# Neural-network predictions (not first-principles results)

KBaCeSbO6 (space group F-43m), (331) surface | ML-r2SCAN | IP: 5.37 eV
Gd2AlBiW2O12 (space group P-1), (001) surface | ML-r2SCAN | IP: 6.56 eV
Ca2NbO3N (space group Cmc21), (100) surface | ML-r2SCAN | IP: 3.92 eV
NaSbO2 (space group C2/m), (20-3) surface | ML-r2SCAN+U+rVV10 | IP: 4.96 eV
Ba2MgAs2 (space group Ibam), (130) surface | ML-r2SCAN | IP: 2.71 eV
CuAl3P2Se2 (space group P-4m2), (001) surface | ML-r2SCAN | IP: 5.50 eV
RbInO2 (space group I-42d), (101) surface | ML-r2SCAN+rVV10 | IP: 3.69 eV
HgMg2Te3 (space group Cc), (111) surface | ML-r2SCAN | IP: 5.71 eV